Machine-learning estimates, not calculations

At the surrogate r2SCAN+rVV10 level, full-Heusler Co2FeAl(111) deposited on tetragonal VNi3(001) shows a work of separation of 5.33 J/m². At the surrogate r2SCAN+rVV10 level, hexagonal WS2(0001) deposited on trigonal SrMg2N2(0001) shows a work of separation of 0.56 J/m². According to surrogate r2SCAN+rVV10, orthorhombic Cu3Ge(100) deposited on hexagonal Mg(10-10) has a work of separation of 1.86 J/m². According to surrogate r2SCAN+rVV10, monoclinic Cu6Sn5(001) deposited on tetragonal Hf3Si2(100) has a work of separation of 3.39 J/m². At the surrogate r2SCAN+rVV10 level, cubic LiBr(100) deposited on B1 MgO(100) shows a work of separation of 0.34 J/m². According to surrogate r2SCAN+rVV10, cubic antiperovskite Na3OCl(110) deposited on trigonal SrMg2N2(0001) has a work of separation of 0.72 J/m². At the surrogate r2SCAN+rVV10 level, R-3m Ti8C5(01-12) on Pnnm CuSe2(101) shows a work of separation of 3.62 J/m². According to surrogate r2SCAN+rVV10, cubic ZrMo2(110) deposited on orthorhombic perovskite NdRhO3(100) (remark: this method failed a lab check: work of separation) has a work of separation of 5.14 J/m². According to surrogate r2SCAN+rVV10, body-centered cubic W(100) deposited on tetragonal Ba3In2O6(001) (remark: this method failed a lab check: work of separation) has a work of separation of 2.16 J/m². According to surrogate r2SCAN+rVV10, full-Heusler Co2MnGe(100) deposited on hexagonal YSF(10-10) (remark: this method failed a lab check: work of separation) has a work of separation of 1.18 J/m². According to surrogate r2SCAN+rVV10, tetragonal TaAs(101) deposited on rhombohedral RbTmS2(0001) (remark: this method failed a lab check: work of separation) has a work of separation of 0.36 J/m². According to surrogate r2SCAN+rVV10, orthorhombic IrSi(101) deposited on rhombohedral ScCl3(0001) (remark: this method failed a lab check: work of separation) has a work of separation of 0.27 J/m².